# ML estimates for known or invented materials

With an ML model of a dielectric-dependent hybrid + spin-orbit coupling, we obtain for Ba0.5Sr0.5Ti0.5Ge0.5O3/Sr0.5Ca0.5ZrO3, pseudomorphic on SrTiO3(001) (remark: this method failed a lab check) a VBO (Ba0.5Sr0.5Ti0.5Ge0.5O3 relative to Sr0.5Ca0.5ZrO3) of 0.52 eV.